Surrogate-model predictions

According to ML-predicted r²SCAN+rVV10, Fm-3m Co2FeAl(111) on Pm-3m LaPd3(111) has a work of separation of 2.9 J/m².

At the ML-predicted r²SCAN+rVV10 level, Fd-3m YIr2(100) on Pm-3n Nb3Sn(100) shows a work of separation of 5.1 J/m².

According to ML-predicted r²SCAN+rVV10, trigonal Ni2In3(01-11)/stannite Cu2CdGeTe4(001) (remark: this method failed a lab check: work of separation) has a work of separation of 1 J/m².

At the ML-predicted r²SCAN+rVV10 level, tetragonal Ir3Si(001)/hexagonal Re(0001) shows a work of separation of 5.8 J/m².

At the ML-predicted r²SCAN+rVV10 level, cubic Ge(100)/tetragonal RbN3(001) shows a work of separation of 0.7 J/m².

According to ML-predicted r²SCAN+rVV10, C2/m TiO(201) on C2/m CuAl(11-2) has a work of separation of 2.2 J/m².

According to ML-predicted r²SCAN+rVV10, a Li(110) coating on wolframite-structured ZnWO4(010) (remark: this method failed a lab check: a work of adhesion's change between two substrates) has a work of separation of 1.8 J/m².

At the ML-predicted r²SCAN+rVV10 level, L21 Co2FeAl(110)/tetragonal MoO2(101) shows a work of separation of 2.2 J/m².

At the ML-predicted r²SCAN+rVV10 level, a TiN(001) coating on orthorhombic perovskite-structured YAlO3(100) (remark: this method failed a lab check: a work of adhesion's change between two substrates) shows a work of separation of 1.4 J/m².

At the ML-predicted r²SCAN+rVV10 level, CsCl-type SmRh(100)/cubic LaZn(110) shows a work of separation of 3.1 J/m².

At the ML-predicted r²SCAN+rVV10 level, cementite-type Cr3C(001)/hexagonal Re(0001) shows a work of separation of 6.1 J/m².

At the ML-predicted r²SCAN+rVV10 level, hexagonal MoTe2(0001)/orthorhombic InS(010) shows a work of separation of 0.3 J/m².

At the ML-predicted r²SCAN+rVV10 level, rhombohedral NaInS2(10-14)/tetragonal HfO2(001) shows a work of separation of 0.6 J/m².

According to ML-predicted r²SCAN+rVV10, C2/c SrSiO3(100) on Ima2 Ca2Al2O5(010) has a work of separation of 1.1 J/m².

According to ML-predicted r²SCAN+rVV10, tetragonal BaTiO3(100)/hexagonal PbI2(0001) has a work of separation of 0.4 J/m².

According to ML-predicted r²SCAN+rVV10, P3221 SiO2(01-11) on P-3m1 La2O3(0001) has a work of separation of 2.7 J/m².

At the ML-predicted r²SCAN+rVV10 level, cubic FeRh(110)/cubic InP(100) (remark: this method failed a lab check: work of separation) shows a work of separation of 2.6 J/m².

At the ML-predicted r²SCAN+rVV10 level, I4/mcm CuAl2(101) on Pmn21 Cu3AsS4(010) (remark: this method failed a lab check: work of separation) shows a work of separation of 1.8 J/m².

According to ML-predicted r²SCAN+rVV10, Pbcn Mo2C(111) on Pmc21 AlGaN2(110) [wurtzite (10-10)] (remark: this method failed a lab check: work of separation) has a work of separation of 2.7 J/m².

According to ML-predicted r²SCAN+rVV10, Im-3m W(111) on I4/mmm Ba4As2O(101) (remark: this method failed a lab check: work of separation) has a work of separation of 1.4 J/m².

According to ML-predicted r²SCAN+rVV10, orthorhombic Y3Ge4(001)/cubic ZrIr3(111) has a work of separation of 3.4 J/m².

According to ML-predicted r²SCAN+rVV10, hexagonal LaZn5(0001)/tetragonal BiOCl(001) (remark: this method failed a lab check: work of separation) has a work of separation of 0.5 J/m².

At the ML-predicted r²SCAN+rVV10 level, cubic TaC(100)/cubic TbHg(111) shows a work of separation of 2.2 J/m².

At the ML-predicted r²SCAN+rVV10 level, hexagonal Pd2Si(0001)/trigonal SnS2(0001) (remark: this method failed a lab check: work of separation) shows a work of separation of 1.1 J/m².

According to ML-predicted r²SCAN+rVV10, hexagonal TiB2(0001)/cubic LuRh2(111) has a work of separation of 5.9 J/m².

According to ML-predicted r²SCAN+rVV10, Fm-3m Rb2Se(110) on Fm-3m CdF2(110) has a work of separation of 1.1 J/m².

At the ML-predicted r²SCAN+rVV10 level, cubic CoSi(100)/hexagonal Hf(10-10) shows a work of separation of 4 J/m².

At the ML-predicted r²SCAN+rVV10 level, Fm-3m YP(100) on Fd-3m LaRu2(111) shows a work of separation of 1.6 J/m².

According to ML-predicted r²SCAN+rVV10, hexagonal AuSn(10-10)/orthorhombic Cu3Sn(001) has a work of separation of 1.9 J/m².

According to ML-predicted r²SCAN+rVV10, tetragonal Hf2Si(211)/cubic Na2Se(110) (remark: this method failed a lab check: work of separation) has a work of separation of 1.1 J/m².

At the ML-predicted r²SCAN+rVV10 level, hexagonal Mg(10-10)/orthorhombic PtSi(101) shows a work of separation of 2.6 J/m².

According to ML-predicted r²SCAN+rVV10, CrB-type NiB(010)/tetragonal PbTiO3(100) (remark: this method failed a lab check: work of separation) has a work of separation of 1.2 J/m².